Machine-learning estimates, not calculations

ML-estimated r²SCAN+rVV10 predicts that I4/m Nb5Te4(100) on P-3m1 Sb2Te(0001) has a W$_{sep}$ of 0.2 J m-2.